Estimates, from a fitted model

Columns: ML-estimated thermal conductivity [W/(m K)]; ML-estimated formation enthalpy per atom [eV/atom]; ML-estimated highest optical phonon frequency [cm-1]
CdSiAsP, 6.5, -0.23, 470
Sr9ZnGeCr3N11, 1.88, -0.94, 842
Ba5Cu14Se10, 0.72, -0.84, 204
monoclinic Mg0.27Tm0.001Mo1.729O4 [C2/m], 5.1, -2.11, 825
Cu4GaB3O10, 3.43, -1.79, 1348
Mg(CdP)2, 2.32, -0.43, 282
Gd2.964Pb0.036Al5O12, 7.6, -3.62, 872
Eu2Te3, 1.39, -1.57, 138
Sc0.85Zr0.15F3.1, 5.4, -4.21, 611
Hf2ZrTe3Se3, 2.11, -1.22, 231
Sb10O19, 6.8, -1.58, 810
NdAgS2, 1.01, -1.54, 275
ScNiSb0.98As0.02, 7.0, -0.97, 250
ScBSe3, 3.83, -1.05, 835
YV0.98Cr0.02O4, 9.3, -3.18, 892
Hg3SSe2, 0.73, -0.23, 261
CeOBiTe2, 0.71, -1.56, 349
VZnSe3, 1.23, -0.73, 319
Na2MnO3, 3.11, -1.95, 625
Li0.18Na0.82SbTe2, 0.57, -0.50, 217
monoclinic NaLa(MoO4)2 [C2/c], 2.52, -2.54, 904
LiSmO2, 2.80, -3.16, 563
Cu12Sb4Ge13, 30.1, 0.00, 254
Sr2GdZn4Sb5, 1.25, -0.68, 198
AsPO, 7.5, -0.86, 771
Eu5Zn10Sb6As4, 2.24, -0.68, 191
Li3Pr(SmO3)2, 1.81, -3.13, 610
cubic Mn0.2Hg0.8Te [F-43m], 0.91, -0.24, 180
KLa(MoO4)2, 2.63, -2.55, 906
GdOIrSe2, 2.73, -1.58, 455
MgCu2SnSe4, 2.66, -0.62, 294
Ge2Te3, 3.29, -0.12, 278